Neural-network predictions for materials that may not exist.

According to ML-r2SCAN meta-GGA, CePtZn (Pnma, #62) has a colour CIELAB (L*) of 77.0.
At the ML-r2SCAN+U level, Cu2SnB2O6 (I-4) shows an estimated least direct gap slope with log volume of -1.74 eV.
At the ML-r2SCAN meta-GGA level, GaB₁₅Se₁₆ (Cm, #8) shows a zero point energy of 73.5 meV/atom.
At the ML-r2SCAN meta-GGA level, CaLiAsF (P4/nmm, #129) shows an interband ε2 (1 eV) of 0.405.